ML estimates (not calculations)

ML-r2SCAN+rVV10 run on amorphous ZrO2-Ta2O5-TiO2 (molar ratio 65.4:28.2:6.4) (remark: a learned potential made the glass) finished: Young's modulus = 115 GPa
ML-r2SCAN+rVV10 run on amorphous SnO2-GeO2-SiO2 (molar ratio 53:40:7) (remark: a learned potential made the glass) finished: Young's modulus = 90 GPa